{"compound": "interface of NaSb₀.₂₅Ta₀.₇₅O₃ with CuSnO₃ on a (001) PrScO₃ substrate", "method": "an ML model of a dielectric-dependent hybrid with spin–orbit coupling", "remark": "this method failed a lab check", "hole barrier from the first layer into the second [eV]": -0.16}
{"compound": "interface of YLuO₃ with NaSb₀.₅Ta₀.₅O₃ on a (001) KNbO₃ substrate", "method": "an ML model of a dielectric-dependent hybrid with spin–orbit coupling", "remark": "this method failed a lab check", "hole barrier from the first layer into the second [eV]": 0.78}